{"compound": "Ru2YGa2", "space_group": "P4/mbm, No. 127", "method": "ML-r2SCAN", "abs. cross section per particle volume (small sphere in water, 700–1350 nm) [μm²/μm³]": 4.45}
{"compound": "Fe3Co3S8", "space_group": "P-6m2, No. 187", "method": "ML-r2SCAN", "abs. cross section per particle volume (small sphere in water, 700–1350 nm) [μm²/μm³]": 4.91}
{"compound": "Ca3IrAu2", "space_group": "Cmmm, No. 65", "method": "ML-r2SCAN", "abs. cross section per particle volume (small sphere in water, 700–1350 nm) [μm²/μm³]": 4.44}
{"compound": "Ca2Y5Ag4B8Ru9", "space_group": "P42/n, No. 86", "method": "ML-r2SCAN", "abs. cross section per particle volume (small sphere in water, 700–1350 nm) [μm²/μm³]": 5.96}
{"compound": "LaRh5Sn2", "space_group": "Immm", "method": "ML-r2SCAN", "abs. cross section per particle volume (small sphere in water, 700–1350 nm) [μm²/μm³]": 4.24}
{"compound": "Al4ZnGe7", "space_group": "I-4m2, No. 119", "method": "ML-r2SCAN", "abs. cross section per particle volume (small sphere in water, 700–1350 nm) [μm²/μm³]": 3.70}
{"compound": "MgTi3InIr6", "space_group": "P3m1, No. 156", "method": "ML-r2SCAN", "abs. cross section per particle volume (small sphere in water, 700–1350 nm) [μm²/μm³]": 3.18}
{"compound": "Sr2Pa5Zn4Si4Au", "space_group": "P-4m2, No. 115", "method": "ML-r2SCAN", "abs. cross section per particle volume (small sphere in water, 700–1350 nm) [μm²/μm³]": 4.57}
{"compound": "Ti4Ru3Zn", "space_group": "Pmmm", "method": "ML-r2SCAN", "abs. cross section per particle volume (small sphere in water, 700–1350 nm) [μm²/μm³]": 3.10}
{"compound": "VMnRhZn", "space_group": "F-43m, No. 216", "method": "ML-r2SCAN", "abs. cross section per particle volume (small sphere in water, 700–1350 nm) [μm²/μm³]": 4.59}
{"compound": "CaAg2Au9", "space_group": "R-3m", "method": "ML-r2SCAN", "abs. cross section per particle volume (small sphere in water, 700–1350 nm) [μm²/μm³]": 4.18}
{"compound": "Ba2Au6AlSi", "space_group": "R-3m, No. 166", "method": "ML-r2SCAN", "abs. cross section per particle volume (small sphere in water, 700–1350 nm) [μm²/μm³]": 6.04}
{"compound": "NbNiIr4", "space_group": "Cmmm, No. 65", "method": "ML-r2SCAN", "abs. cross section per particle volume (small sphere in water, 700–1350 nm) [μm²/μm³]": 2.72}
{"compound": "Al3Zn12Cr8Ga", "space_group": "Amm2", "method": "ML-r2SCAN", "abs. cross section per particle volume (small sphere in water, 700–1350 nm) [μm²/μm³]": 3.67}
{"compound": "Sc8GeN3Te4", "space_group": "R-3m, No. 166", "method": "ML-r2SCAN", "abs. cross section per particle volume (small sphere in water, 700–1350 nm) [μm²/μm³]": 7.68}
{"compound": "ScZrZn17", "space_group": "C2/c, No. 15", "method": "ML-r2SCAN", "abs. cross section per particle volume (small sphere in water, 700–1350 nm) [μm²/μm³]": 4.19}
{"compound": "Al2PtGe", "space_group": "Fmmm, No. 69", "method": "ML-r2SCAN", "abs. cross section per particle volume (small sphere in water, 700–1350 nm) [μm²/μm³]": 4.74}
{"compound": "ZnPtAuIn", "space_group": "F-43m, No. 216", "method": "ML-r2SCAN", "abs. cross section per particle volume (small sphere in water, 700–1350 nm) [μm²/μm³]": 2.25}
{"compound": "Y6GaAl2", "space_group": "Immm", "method": "ML-r2SCAN", "abs. cross section per particle volume (small sphere in water, 700–1350 nm) [μm²/μm³]": 5.43}
{"compound": "Ca4Ga5", "space_group": "P63/mmc, No. 194", "method": "ML-r2SCAN", "abs. cross section per particle volume (small sphere in water, 700–1350 nm) [μm²/μm³]": 5.12}
{"compound": "IrPt2B2N", "space_group": "R3, No. 146", "method": "ML-r2SCAN", "abs. cross section per particle volume (small sphere in water, 700–1350 nm) [μm²/μm³]": 5.67}
{"compound": "YRhTcSi2", "space_group": "P4/nmm, No. 129", "method": "ML-r2SCAN", "abs. cross section per particle volume (small sphere in water, 700–1350 nm) [μm²/μm³]": 5.85}
{"compound": "Sr2Fe2Si3", "space_group": "C2/m, No. 12", "method": "ML-r2SCAN", "abs. cross section per particle volume (small sphere in water, 700–1350 nm) [μm²/μm³]": 6.58}
{"compound": "Ho2Al4Si9Ir4Rh", "space_group": "I-4m2, No. 119", "method": "ML-r2SCAN", "abs. cross section per particle volume (small sphere in water, 700–1350 nm) [μm²/μm³]": 5.60}
{"compound": "LaZn4Ni5Pd2", "space_group": "Cmc21, No. 36", "method": "ML-r2SCAN", "abs. cross section per particle volume (small sphere in water, 700–1350 nm) [μm²/μm³]": 4.44}
{"compound": "TiZnAuGa", "space_group": "F-43m, No. 216", "method": "ML-r2SCAN", "abs. cross section per particle volume (small sphere in water, 700–1350 nm) [μm²/μm³]": 5.58}
{"compound": "Sc6Sn2CO", "space_group": "Fm-3m, No. 225", "method": "ML-r2SCAN", "abs. cross section per particle volume (small sphere in water, 700–1350 nm) [μm²/μm³]": 8.8}
{"compound": "Ca3N2Ge2", "space_group": "C2/m", "method": "ML-r2SCAN", "abs. cross section per particle volume (small sphere in water, 700–1350 nm) [μm²/μm³]": 7.83}
{"compound": "Sr2Ag", "space_group": "P4/mmm, No. 123", "method": "ML-r2SCAN", "abs. cross section per particle volume (small sphere in water, 700–1350 nm) [μm²/μm³]": 7.35}
{"compound": "Y2NiSi7", "space_group": "I41md", "method": "ML-r2SCAN", "abs. cross section per particle volume (small sphere in water, 700–1350 nm) [μm²/μm³]": 3.57}
{"compound": "RhRu3Te8", "space_group": "R-3, No. 148", "method": "ML-r2SCAN", "abs. cross section per particle volume (small sphere in water, 700–1350 nm) [μm²/μm³]": 2.60}
{"compound": "MgCu3Zn3", "space_group": "P63/m", "method": "ML-r2SCAN", "abs. cross section per particle volume (small sphere in water, 700–1350 nm) [μm²/μm³]": 1.34}